Estimates, from a fitted model

For each compound: ML-estimated high-frequency permittivity; ML-estimated shear modulus [GPa]; ML-estimated volume per atom V₀ [Å^3]; ML-estimated enthalpy of formation [eV/atom]
FeSb4O7 [C2/m], 5.0, 24, 15.67, -1.4
PdBr, 7.5, 11, 22.7, -0.36
LiCF5, 1.7, 7.6, 12.18, -2.4
Cu2CdSnTe2S2, 9, 20, 24.9, -0.38
SbCl, 7.2, 7.6, 30.1, -0.55
Dy2Ru2O7, 6.8, 80, 11.89, -2.5
GaZnHo3O7 [P63], 3.7, 66, 12.79, -3.2
ZnBe2Sb2, 14, 34, 19.49, -0.03